ML estimates for real and hypothetical materials.

[ML-r²SCAN] monoclinic GaNa₅S₄ (P2₁/m): electron band mass = 0.33 mₑ
[ML-DD-RSH-CAM] monoclinic ThCe₂Sr₃As₆ (C2/m), C_As defect (remark: further charges may be stable): charge-state transition level (0/-) referenced to the VBM = 0.37 eV
[ML-r²SCAN] cubic Co₃Th₃Sb₄ (I4̄3d): predicted Eg = 0.05 eV
[ML-r²SCAN] cubic Ti₄In₃ (Fd3̄m): electrical resistivity at 300 K = 131 uOhm cm
[ML-r²SCAN+rVV10] triclinic Cd₂IBr₄Cl₃ (P1̄): enthalpy of formation = -0.77 eV per atom
[ML-r²SCAN+rVV10] AlS3O9Cl3 (P-3): bulk modulus B0 = 15.0 GPa
[ML-r²SCAN+rVV10 with HSE06 band edges] tetragonal Zn₃CdSe₄ (P4̄m2), vanadium atom occupying a Zn lattice site (remark: further charges may be stable): charge-state transition level (+/0) referenced to the VBM = 1.33 eV
[ML-r²SCAN+rVV10] NaIBr2 (Pnma), (001) surface: γ_surf = 0.16 J/m2